Rough figures, taken from calculations and perturbed at random

{"formula": "monoclinic hafnium(IV) oxide", "sg": "P2₁/c, monoclinic", "case": "complex of a Nb atom occupying a Hf lattice site and a Si atom occupying a Hf lattice site", "xc": "approximate DFT-HSE06", "(2+/+) thermodynamic transition level below the conduction band edge [eV]": 5.3}
{"formula": "monoclinic ZrO2", "sg": "P21/c", "case": "Ge on Zr's site next to interstitial O", "xc": "approximate DFT-HSE06", "(0/2-) thermodynamic transition level below the conduction band edge [eV]": 2.81}
{"formula": "β-trisilicon tetranitride", "case": "complex of a C atom occupying a N lattice site and a Ti atom occupying a Si lattice site", "xc": "approximate DFT-HSE06", "(+/0) thermodynamic transition level below the conduction band edge [eV]": 4.82}